# Learned estimates of DFT results for known or invented materials (not first-principles results)

Crystal & Symmetry & System & Functional & Remark & Result \\
\hline
Ca2CrF6 & P42/mnm & - & ML-r2SCAN+U and HSE06 & - & static permittivity 6.0 \\
NaCuAgGeS$_{4}$ & P6$_{3}$/mmc & (10$\bar{1}$2)-oriented surface & ML-r²SCAN & - & surface energy 0.3 J/m² \\
tetragonal Ca$_{4}$As$_{2}$O(001) with a cubic zinc telluride (100) overlayer & - & - & ML-r2SCAN+rVV10 & this method failed a lab check & work of separation 0.9 J/m² \\
Sc4Rh9Ge5 & Pmm2 & (100) surface & ML-r²SCAN & - & work function 4.2 eV \\
Zr5AuBi3 & P63/mcm & - & ML-r²SCAN & - & energy of formation -0.5 eV per atom \\
Ac$_{2}$Cd$_{2}$Hg$_{2}$Se$_{2}$S$_{5}$ & Cc & (11$\bar{1}$)-oriented surface, from the bulk band edges & ML-HSE & - & ionization potential 6.1 eV \\
PtIn$_{2}$/zinc sulfide (110) interface & - & - & ML-r²SCAN & - & interface energy 1.0 J/m² \\
Ba$_{0.5}$Sr$_{0.5}$TiO$_{3}$/barium titanate heterojunction, coherently strained to (001)-oriented LaYO$_{3}$ & - & - & an ML model of a dielectric-dependent hybrid+SOC & this method failed a lab check & hole barrier from the first layer into the second 0.1 eV \\